Machine-learning estimates for possibly hypothetical materials

| Formula | Space group | System | Functional | Result |
|---|---|---|---|---|
| monoclinic Ca(NH3)2O2 | C2/m | - | ML-r2SCAN+U+rVV10 shifted to the HSE06 gap | estimated onset above band gap 0.32 eV |
| triclinic YCa7Mn6Pt2O22 | P1 | - | ML-r2SCAN+U | spin polarisation at Fermi level 100 % |
| cubic lutetium holmium oxide Lu3Ho5O12 | Ia-3d | - | ML-r2SCAN | mean phonon frequency 302 cm-1 |
| AgBa15 | P42/nmc | - | ML-r2SCAN | colour CIELAB (L*) 81 |
| hexagonal Zr-Co-In compound ZrCoIn | P63/mmc | - | ML-r2SCAN | transverse sound speed 2.6 km/s |
| rhombohedral manganese vanadium selenide Mn3VSe8 | R-3m | - | ML-r2SCAN+rVV10 | highest phonon frequency 295 cm-1 |
| monoclinic S2IrO5 | C2/c | - | ML-r2SCAN | log moment slope with log volume 0.3 |
| SMgAl2Te4 | I-4 | - | ML-r2SCAN+rVV10 | vibrational free energy (1000 K) -425 meV/atom |
| trigonal BaNi(AsO4)2 | P-3 | 300 K | ML-r2SCAN+U | heat capacity weighted anharmonic linewidth percent of frequency 1.9 |
| orthorhombic strontium indium germanide Sr3In2Ge2 | Immm | - | ML-r2SCAN | hydrostatic bulk modulus 40 GPa |
| triclinic BaCo(SeO4)2 | P-1 | 300 K | ML-r2SCAN+U | lattice thermal diffusivity 0.6 mm²/s |
| trigonal Ba-Sr-Ca compound BaSr2Ca10 | P3m1 | - | ML-r2SCAN | interband ε2 (1.5 eV) 9 |
| orthorhombic V-Rh-Ru compound V4RhRu3 | Pmmm | - | ML-r2SCAN | spin polarisation at Fermi level 64 % |
| monoclinic barium tin sulfide BaSnS2 | P21/c | (001) facet | ML-r2SCAN+rVV10 | estimated gap at face 1.7 eV |
| In(101) [I4/mmm] grown on ThCl4(101) [I41/amd] | - | - | ML-r2SCAN+rVV10 | shortest distance across 3.1 Å |
| GeVO(PO4) | P-1 | - | ML-r2SCAN+U | log moment slope with log volume 0.1 |